Estimates, from a fitted model

Each compound, then its ML-estimated average atomic volume [Å³]
NbH9C8SO4: 10.7
KGaS2O6 (C2/m): 14.3
BaGdCoO4: 14.0
IY(TeO3)2: 17.3
InBi(AsS3)2: 23
Sr2BHN2: 16.3
Nd2SbFeO6: 12.8
BaInCu: 29
LuAg: 22
Cr4Cd5Ir6O20: 11.7
ZnAg2O2: 13.8
BaPd3S4: 21
Fe5Si4P4: 12.4
AgBiTe2Pb2S3: 27
KGdSe2O8: 14.8
Na2TeN2: 18.3
Gd2Te2O: 26
Be0.84Cd0.16MoO4: 13.9
MgHg(SeCN)4: 22
Ca2H3C7NO: 11.3
Hg3SbBiS3: 25
Er2O2(SiP2) (P-3m1): 17.1
MnNi3N4: 9.8
Yb2Ti4O11: 11.5